Within ML-r²SCAN with HSE06's shift, amorphous Sn0.82Al0.08In0.05Zn0.05O1.885 (remark: a learned potential made the glass; this method failed a lab check) is found to have a predicted Tauc gap of 2.27 eV.

Within ML-r²SCAN with HSE06's shift, amorphous Nb0.59Ge0.41O2.295 (remark: a learned potential made the glass; this method failed a lab check) is found to have a predicted Tauc gap of 4.49 eV.

amorphous Ge21Sb15Te64 was studied in ML-r²SCAN with HSE06's shift (remark: a learned potential made the glass; this method failed a lab check), where its predicted Tauc gap equals 0.54 eV.

Within ML-r²SCAN with HSE06's shift, amorphous Mg38S23Te39 (remark: a learned potential made the glass; this method failed a lab check) is found to have a predicted Tauc gap of 1.84 eV.

Within ML-r²SCAN with HSE06's shift, amorphous Sb25Ge17Si34Te24 (remark: a learned potential made the glass; this method failed a lab check) is found to have a predicted Tauc gap of 0.48 eV.

Within ML-r²SCAN with HSE06's shift, amorphous W0.72Ti0.22Te0.06O2.72 (remark: a learned potential made the glass; this method failed a lab check) is found to have a predicted Tauc gap of 3.96 eV.

amorphous Si60P24Sr16 oxide was studied in ML-r²SCAN with HSE06's shift (remark: a learned potential made the glass; this method failed a lab check), where its predicted Tauc gap equals 7.13 eV.

amorphous Ge17Sb9Se74 was studied in ML-r²SCAN with HSE06's shift (remark: a learned potential made the glass; this method failed a lab check), where its predicted Tauc gap equals 1.62 eV.

amorphous Ge25Sb37Te38 was studied in ML-r²SCAN with HSE06's shift (remark: a learned potential made the glass; this method failed a lab check), where its predicted Tauc gap equals 0.33 eV.

Within ML-r²SCAN with HSE06's shift, amorphous Ti0.8Nb0.14Ta0.06O2.1 (remark: a learned potential made the glass; this method failed a lab check) is found to have a predicted Tauc gap of 4.03 eV.

Within ML-r²SCAN with HSE06's shift, amorphous As14Ge7Lu15S64 (remark: a learned potential made the glass; this method failed a lab check) is found to have a predicted Tauc gap of 2.51 eV.

amorphous Zn0.63Si0.19W0.1Ge0.08O1.47 was studied in ML-r²SCAN with HSE06's shift (remark: a learned potential made the glass; this method failed a lab check), where its predicted Tauc gap equals 3.87 eV.

amorphous Si56La28Y16 oxynitride with 5% N was studied in ML-r²SCAN with HSE06's shift (remark: a learned potential made the glass; this method failed a lab check), where its predicted Tauc gap equals 5.75 eV.

Within ML-r²SCAN with HSE06's shift, amorphous Hf75Ti13Zr12 oxide (remark: a learned potential made the glass; this method failed a lab check) is found to have a predicted Tauc gap of 4.39 eV.

amorphous Sn0.54Al0.36Sr0.1O1.72 was studied in ML-r²SCAN with HSE06's shift (remark: a learned potential made the glass; this method failed a lab check), where its predicted Tauc gap equals 3.07 eV.

amorphous As40W26Se34 was studied in ML-r²SCAN with HSE06's shift (remark: a learned potential made the glass; this method failed a lab check), where its predicted Tauc gap equals 1.62 eV.